Estimated by a model fitted to DFT

We ran ML-predicted DFT-HSE06 on Cu on Ti's site next to Fe on Ti's site in tetragonal SrTiO3 (I4/mcm) and found that its complex binding energy for neutral pair from neutral constituents (positive means attraction) is 0.6 eV. We ran ML-predicted DFT-r2SCAN on migration of the Re_Si–V_Si pair in SiC (P63mc) (4H, q=+2) and found that its migration barrier is 5 eV. When a pair made of the Ni interstitial and a Zn-for-Ga substitution (Ni_i–Zn_Ga) in GaSb is calculated with ML-predicted DFT-HSE06 (remark: shallow levels aren't counted), the transition level ε(-/0) measured down from the CBM is 0.63 eV. When a pair made of a N-for-O substitution and a La-for-Ga substitution (N_O–La_Ga) in β-Ga2O3 is calculated with ML-DFT-HSE06, the complex binding energy for neutral pair from neutral constituents (positive means attraction) is -0.35 eV. When a pair made of a Sc-for-Zr substitution and a P-for-Zr substitution (Sc_Zr–P_Zr) in monoclinic ZrO2 (P21/c) is calculated with ML-DFT-HSE06 (remark: shallow levels aren't counted), the transition level ε(2-/0) measured from the VBM is 4.28 eV. We ran estimated DFT-HSE06 on Br on O's site next to Sr on Hf's site in monoclinic HfO2 (P21/c) and found that its complex binding energy for Br_O^{+} + Sr_Hf^{0} → (Br_O–Sr_Hf)^{+} (positive means attraction) is 1.45 eV. When W interstitial migration in Sc2O3 (Ia-3) (bixbyite, q=+2) is calculated with estimated DFT-r2SCAN, the migration barrier is 2.32 eV. We ran estimated DFT-HSE06 on As on S's site next to interstitial Li in 2H-MoS2 (P63/mmc) and found that its complex binding energy for Fermi level at the valence band maximum (positive means attraction) is 0.2 eV. We ran surrogate DFT-HSE06 on a pair made of a Si-for-In substitution and a Ca-for-Ga substitution (Si_In–Ca_Ga) in CuAu-I ordered GaInAs2 (P-4m2) (modeled as an ordered alloy) and found that its complex binding energy for Fermi level in the middle of the gap (positive means attraction) is 0.48 eV. We ran ML-estimated DFT-HSE06 on a pair made of the Co interstitial and a Ca-for-Be substitution (Co_i–Ca_Be) in wurtzite BeO and found that its complex binding energy for Ca_Be^{0} + Co_i^{+} → (Ca_Be–Co_i)^{+} (positive means attraction) is 0.32 eV. We ran surrogate DFT-HSE06 on a pair made of a Ta-for-Zn substitution and a S-for-O substitution (Ta_Zn–S_O) in ZnO and found that its complex binding energy for S_O^{0} + Ta_Zn^{3+} → (S_O–Ta_Zn)^{3+} (positive means attraction) is -0.15 eV. When a pair made of an As-for-Ga substitution and an Ag-for-Ga substitution (As_Ga–Ag_Ga) in GaN is calculated with surrogate DFT-HSE06, the complex binding energy for Fermi level at the valence band maximum (positive means attraction) is 0.29 eV. We ran ML-predicted DFT-HSE06 on a pair made of a Si-site vacancy and a Pt-for-Ge substitution (V_Si–Pt_Ge) in zinc-blende SiGe (modeled as an ordered alloy) (remark: shallow levels aren't counted) and found that its transition level ε(-/0) measured down from the CBM is 0.74 eV. When a pair made of an O-site vacancy and a Be-for-Al substitution (V_O–Be_Al) in corundum (Al2O3) is calculated with ML-predicted DFT-HSE06, the complex binding energy for Fermi level at the valence band maximum (positive means attraction) is 0.06 eV. We ran ML-predicted DFT-HSE06 on a pair made of a substitutional Ga impurity and a substitutional Ag impurity (Ga_Ge–Ag_Ge) in Ge (remark: shallow levels aren't counted) and found that its transition level ε(2-/-) measured from the VBM is 0.49 eV. When migration of the Mo_Ga–V_Ga pair in GaP (q=-2) is calculated with ML-DFT-HSE06, the migration barrier is 2.35 eV.